Estimated by a model fitted to DFT

Calculations on AlGaN₂(100) [wurtzite (11-20)]/trigonal La₂O₃(011̄1) with ML-r2SCAN+rVV10 yield a work of separation of 2.08 J/m².

Calculations on P6/mmm TaB2(10-11) on I4/mcm W2B(211) with ML-r2SCAN+rVV10 yield a work of separation of 4.16 J/m².

Calculations on SnO₂(110)/BaS(100) with ML-r2SCAN+rVV10 yield a work of separation of 0.88 J/m².

Calculations on Fm-3m RbCl(100) on F-43m ScPtSb(100) with ML-r2SCAN+rVV10 yield a work of separation of 0.53 J/m².

With ML-r2SCAN+rVV10, we obtain for a film of Ca(111) on LaInO₃(010) (remark: this method failed a lab check: a work of adhesion's change between two substrates) a work of separation of 3.53 J/m².

With ML-r2SCAN+rVV10, we obtain for ZrIr₃(100)/Hg₃S₂Cl₂(100) (remark: this method failed a lab check: work of separation) a work of separation of 3.05 J/m².